Estimated by a model fitted to DFT

compound & theory & remark & result \\
\hline
SrBiO3 (010) (P2_1/c) on ZnGa2O4 (110) (Fd-3m) & ML-estimated r2SCAN+rVV10 & - & work per unit area to separate the interface into two free surfaces 2.2 J/m² \\
WSi2 (001) (I4/mmm) on AgScO2 (0001) (R-3m) & ML-estimated r2SCAN+rVV10 & this method failed a lab check: work of separation & work per unit area to separate the interface into two free surfaces 2.15 J/m² \\
R3m GeTe(11-20) on R-3m RbHoO2(10-14) & ML-estimated r2SCAN+rVV10 & - & work per unit area to separate the interface into two free surfaces 0.5 J/m² \\
Tl (0001) on a TiAl-terminated Ti3AlN (001) substrate & ML-estimated r2SCAN+rVV10 & this method has passed no lab check, and failed one on pairs that react & reversible work per unit area to separate the interface into two free surfaces 1.56 J/m² \\
Y2Ti2O7 (110) (Fd-3m) on ZnTe (110) (F-43m) & ML-estimated r2SCAN+rVV10 & - & work per unit area to separate the interface into two free surfaces 0.47 J/m² \\
P6/mmm YSi2(10-11) on I4/mmm Y2BiO2(001) & ML-estimated r2SCAN+rVV10 & - & work per unit area to separate the interface into two free surfaces 1.9 J/m² \\
ZrO2 (110) (P2_1/c) on Rb2HgO2 (101) (I4/mmm) & ML-estimated r2SCAN+rVV10 & - & work per unit area to separate the interface into two free surfaces 1.12 J/m² \\
TiTe2 (0001) (P-3m1) on ZnPdF6 (12-32) (R-3) & ML-estimated r2SCAN+rVV10 & this method failed a lab check: work of separation & work per unit area to separate the interface into two free surfaces 0.48 J/m² \\